Estimates, from a fitted model

IIRC the ML-estimated lattice thermal conductivity of HfGa₀.₉₁Ir₀.₀₉Sb is around 0.96 W/(m K). Inset: CdGaCuS₃; ML-estimated lattice thermal conductivity = 1.01 W m⁻¹ K⁻¹.